# Surrogate-model predictions for possibly hypothetical materials

According to ML-DFT-r2SCAN, Cu2 Mn1 Ru1 [Pmmn] has a stiffness coefficient c44 of 63.7 GPa.
According to ML-DFT-r2SCAN, Mo4 Zn5 [I4/mmm] has a stiffness coefficient c44 of 106.8 GPa.
According to ML-DFT-r2SCAN, Sr2LaCu2NbO8 [I4/mcm] has a stiffness coefficient c44 of 64.7 GPa.
At the ML-DFT-r2SCAN level, Ag2 B3 C12 O24 Pt1 [I-4] shows a stiffness coefficient c44 of 9.7 GPa.
According to ML-DFT-r2SCAN, B2 Lu1 Os3 [P6/mmm] has a stiffness coefficient c44 of 151.1 GPa.
At the ML-DFT-r2SCAN level, Ni1 Sb2 Zr2 [Pmc21] shows a stiffness coefficient c44 of 51.5 GPa.
According to ML-r2SCAN+rVV10, In3 Te4 Y1 [R-3m] has a stiffness coefficient c44 of 19.9 GPa.
According to ML-DFT-r2SCAN, Au1 La1 Sn1 Y1 [F-43m] has a stiffness coefficient c44 of 24.7 GPa.
According to ML-DFT-r2SCAN, Al13 Sr7 [P-3m1] has a stiffness coefficient c44 of 35.1 GPa.
According to ML-DFT-r2SCAN, S1 Se1 Sn1 [P21/c] has a stiffness coefficient c44 of 11.1 GPa.
At the ML-r2SCAN+U level, SrLaMn2O5 [P4/nmm] shows a stiffness coefficient c44 of 57.9 GPa.
According to ML-DFT-r2SCAN, Gd1 P1 Ru1 [Pnma] has a stiffness coefficient c44 of 77.6 GPa.
At the ML-DFT-r2SCAN level, Ba6 N1 Nb6 O15 Y2 [P1] shows a stiffness coefficient c44 of 61.9 GPa.
According to ML-DFT-r2SCAN, Co4Pt2Ca2C [I4/mmm] has a stiffness coefficient c44 of 44.8 GPa.
According to ML-DFT-r2SCAN, As1 Ge1 Ir2 [Pmc21] has a stiffness coefficient c44 of 93.5 GPa.
According to ML-DFT-r2SCAN, Be4 Pt5 Ti1 [P4/mmm] has a stiffness coefficient c44 of 122.8 GPa.
At the ML-DFT-r2SCAN level, La2 Si2 Sr1 [P4/mbm] shows a stiffness coefficient c44 of 42.0 GPa.
At the ML-r2SCAN+U level, As4 Co3 Cr1 O16 [Pm] shows a stiffness coefficient c44 of 55.1 GPa.
According to ML-DFT-r2SCAN, Ce1 S2 [P21/m] has a stiffness coefficient c44 of 40.0 GPa.
At the ML-DFT-r2SCAN level, Ni1 Ru2 Tc6 Ti6 V6 [Pm] shows a stiffness coefficient c44 of 89.6 GPa.
According to ML-DFT-r2SCAN, Au4 Mg3 Ni3 Sc1 [P-4] has a stiffness coefficient c44 of 56.3 GPa.
According to ML-DFT-r2SCAN, Ag1 Cu1 F4 [P21/c] has a stiffness coefficient c44 of 23.1 GPa.
At the ML-DFT-r2SCAN level, Al2 Ba1 Cd1 F8 [P-1] shows a stiffness coefficient c44 of 20.7 GPa.
According to ML-r2SCAN+rVV10, F2 O2 Pd1 [P-1] has a stiffness coefficient c44 of 19.3 GPa.